Estimated by a model fitted to DFT

wurtzite AlN, one S atom in place of a host N atom in the first coordination shell of interstitial Li / ML-HSE06 (remark: shallow levels aren't counted) / thermodynamic +1/0 level above the valence band: 4.73 eV
θ-Al2O3, vacant aluminum site beside cadmium on the aluminum site / ML-estimated HSE06 / binding energy evaluated at the conduction band's bottom: -1.18 eV
4H-SiC [P63mc], Cl substituting for C with S on the C sublattice as its nearest neighbour / ML-estimated HSE06 / binding energy evaluated at the conduction band's bottom: 0.51 eV
monoclinic ZrO2, Ta_Zr-Zr_i complex / ML-estimated HSE06 / energy lowering upon pairing, Ta_Zr(+1) + Zr_i(+3) → Ta_Zr–Zr_i(+4): -0.36 eV
monoclinic HfO2 [P21/c], nearest-neighbor pair of a Ti atom occupying a Hf site and a Li atom occupying a Hf site / ML-predicted HSE06 / binding energy (attraction positive) for Li_Hf(-3) + Ti_Hf(0) → Li_Hf–Ti_Hf(-3): 0.41 eV
MgO [Fm-3m], substitutional B on the Mg sublattice diffusing with a Mg vacancy with charge -1, rock-salt / ML-estimated HSE06 / migration enthalpy: 2.14 eV
silicon, complex of the Cu interstitial and one P atom in place of a host Si atom at nearest-neighbour separation / ML-HSE06 (remark: shallow levels aren't counted) / ε(+2/+1) referenced to the valence band edge: 0.53 eV
Hf0.5Zr0.5O2 in hafnia's polar orthorhombic form, with Hf and Zr in alternate (001) planes, complex of Ca substituting for Zr and La in place of one Zr atom / ML-predicted HSE06 (remark: shallow levels aren't counted) / transition level below conduction band (+2/+1): 5.2 eV
β-Ga2O3, substitutional Mo on the Ga site and the Ga_i defect on neighbouring sites / estimated HSE06 (remark: shallow levels aren't counted) / CBM-referenced depth of ε(+2/+1): 0.54 eV
crystalline InGaZnO4, with Ga and Zn ordered in rows, V_Ga vacancy beside substitutional niobium on the zinc sublattice / ML-HSE06 / stabilization energy of the pair in Nb_Zn(+3) + v_Ga(-1) → Nb_Zn–v_Ga(+2): 1.99 eV
β-Si3N4 [P63/m], nearest-neighbour pair of Zr substituting for Si and a single H interstitial / ML-predicted HSE06 / binding energy of the pair in charge state -3: -0.15 eV
α-quartz SiO2, tellurium on the oxygen site paired with a potassium interstitial / ML-estimated HSE06 (remark: shallow levels aren't counted) / +1/-1 thermodynamic level below the CBM: 1.72 eV
litharge-type SnO, complex of a Mg atom occupying a Sn site and N at an O site / ML-estimated HSE06 / binding energy (positive if they attract) (Mg_Sn(0) + N_O(-1) → Mg_Sn–N_O(-1)): 0.11 eV
diamond, S on the C sublattice and interstitial Ni on neighbouring sites / estimated HSE06 / defect-pair binding energy for S_C(-1) + Ni_i(-1) → S_C–Ni_i(-2): 2.51 eV
hexagonal GaN, Sr on the Ga sublattice next to Sc substituting for Ga / estimated HSE06 (remark: shallow levels aren't counted) / charge transition level (+1/0) below the conduction band minimum: 2.91 eV
quartz-type GeO2, Sc_Ge-K_i pair / ML-estimated HSE06 / complex binding energy with E_F at the conduction band's bottom: 0 eV